Surrogate-model predictions for known or invented materials (not first-principles results)

- Sc₂RhAl₃ in P6₃/mmc: ML-DFT-r2SCAN unscreened plasma energy of free electrons 2.2 eV
- Sm₂Ir₃Ge in R-3m: ML-DFT-r2SCAN unscreened plasma energy of free electrons 4.4 eV
- ZrNi4Ag in F-43m: ML-DFT-r2SCAN unscreened plasma energy of free electrons 3.5 eV
- Y₂Pt₃ in Immm: ML-DFT-r2SCAN unscreened plasma energy of free electrons 4.5 eV
- Sr₂Ga₃Au in Fmmm: ML-DFT-r2SCAN unscreened plasma energy of free electrons 3.9 eV
- AsAu₉ in C2/m: ML-DFT-r2SCAN unscreened plasma energy of free electrons 5.2 eV
- Nb2PtRe3 in P63/mmc: ML-DFT-r2SCAN unscreened plasma energy of free electrons 3.1 eV
- RhIr₃Ga₄ in I4/mmm: ML-DFT-r2SCAN unscreened plasma energy of free electrons 5.0 eV
- HfAl₃Zn₆Si₆Rh₁₃ in R-3m: ML-DFT-r2SCAN unscreened plasma energy of free electrons 4.2 eV
- Ta₃HfN in Pm-3m: ML-DFT-r2SCAN unscreened plasma energy of free electrons 5.2 eV
- Sc₃As in Pnma: ML-DFT-r2SCAN unscreened plasma energy of free electrons 1.2 eV
- Ta3Ir4Ga in Pa-3: ML-DFT-r2SCAN unscreened plasma energy of free electrons 3.9 eV
- TbZn₆Ga₂ in P4/mmm: ML-DFT-r2SCAN unscreened plasma energy of free electrons 6.0 eV
- Zr₂RhIr₃Si₄ in P3₁: ML-DFT-r2SCAN unscreened plasma energy of free electrons 2.7 eV
- Ni₂OsZn₆ in P-3m1: ML-DFT-r2SCAN unscreened plasma energy of free electrons 4.1 eV
- Ba₂Ca₂Zn₃Pt in Pmm2: ML-DFT-r2SCAN unscreened plasma energy of free electrons 3.0 eV